Estimates from a network trained on simulations for real and hypothetical materials (not simulated directly):

| Formula | Symmetry | Theory | mh* (∥ c) [m_e] |
|---|---|---|---|
| CoMgMn3O13Ti3 | R3, no. 146 | ML-r2SCAN+rVV10 | 5.1 |
| Ca3CdRu2O9 | P21/c | ML-r²SCAN | 5.7 |
| Cr2O14Si4Sr3 | C2/c, no. 15 | ML-r2SCAN+U | 5.8 |
| F6IRb | Amm2, no. 38 | ML-r²SCAN | 10.1 |
| Ba3PdSb2 | Pnma, no. 62 | ML-r2SCAN+rVV10 | 2.07 |
| Cl5I3NbTl2Y | C2/c, no. 15 | ML-r2SCAN+rVV10 | 4.2 |
| BaBe2P2 | I4/mmm | ML-r²SCAN | 0.89 |
| AuCl4CsCu2 | I222, no. 23 | ML-r2SCAN+rVV10 | 2.01 |
| NaNb2SbSe10 | C2/c, no. 15 | ML-r2SCAN+rVV10 | 2.85 |
| Rb4Au2SbP | Amm2 | ML-r2SCAN+rVV10 | 2.22 |
| CuK2O2 | Fdd2, no. 43 | ML-r²SCAN | 11.5 |
| CsFe2Br6 | C2 | ML-r2SCAN+U+rVV10 | 20.7 |
| O9V4 | Cmmm, no. 65 | ML-r2SCAN+U | 4.4 |
| OSe2Y2 | Pnma, no. 62 | ML-r²SCAN | 0.92 |
| AsCaSbSr2 | C2/c, no. 15 | ML-r2SCAN+rVV10 | 0.56 |
| Pu2Np2SnHg2S11 | Cm | ML-r²SCAN | 7.9 |
| AsCd2LuO6 | R3, no. 146 | ML-r²SCAN | 4.4 |
| In8TeCl15F7 | Cm | ML-r2SCAN+rVV10 | 7.1 |
| K2AlAgH6 | P-3m1 | ML-r²SCAN | 1.32 |
| Ba4Cr2TaS9 | P321 | ML-r²SCAN | 1.26 |
| CaF4Ni | R3m, no. 160 | ML-r²SCAN | 9.6 |
| Mg3Ni4O14Tc2 | P3, no. 143 | ML-r2SCAN+U | 9.1 |
| Li3Te4V | Pmn2_1, no. 31 | ML-r2SCAN+rVV10 | 1.18 |
| CaCdOS | P6_3mc, no. 186 | ML-r²SCAN | 2.48 |
| O5Sb2Sn | Pnma, no. 62 | ML-r²SCAN | 3.1 |
| ErI3 | Cmcm, no. 63 | ML-r2SCAN+rVV10 | 0.52 |
| MnOPbS | Cmc2_1, no. 36 | ML-r²SCAN | 2.62 |
| Ba2Ca3N8W2Zn | P1, no. 1 | ML-r²SCAN | 4.5 |
| K2HgMg2S4 | C2/m | ML-r²SCAN | 1.85 |
| F7Fr2NaSi | I4, no. 79 | ML-r²SCAN | 17.1 |
| Ag2LiS4U | P2/m, no. 10 | ML-r²SCAN | 0.76 |
| Cs2O | P63/mmc | ML-r2SCAN+rVV10 | 2.05 |